Estimates from a network trained on simulations for known or invented materials (not first-principles results)

[ML-r2SCAN meta-GGA] Ba2Nb2TeO10 (Pbca): formation energy = -2.68 eV atom⁻¹
[ML-r²SCAN+rVV10] La (111) on top of OsB2 (110) (remark: this method failed a lab check): interface separation energy = 3.59 J m⁻²
[ML-r2SCAN meta-GGA] Sr2Ga7Pt (P4/mmm): formation energy = -0.55 eV atom⁻¹
[ML-r²SCAN+rVV10] TlBrCl (I4/mmm): formation energy = -0.85 eV atom⁻¹